Estimates for ideal, clean interfaces

| crystal | theory | remark | ideal work of separation [J/m²] |
|---|---|---|---|
| Pd(111) coating on NbN(110) | surrogate r²SCAN+rVV10 | this method has passed no lab check, and failed one on pairs that react | 3.9 |
| Pnma NiGe(001) on Fm-3m VN(100) | surrogate r²SCAN+rVV10 | - | 1.4 |
| Pnma Ni2Ge(100) on P-6m2 WN(10-12) | surrogate r²SCAN+rVV10 | - | 3.9 |
| Ni(111) coating on Mo5Si3(101) | surrogate r²SCAN+rVV10 | this method has passed no lab check, and failed one on pairs that react | 4.3 |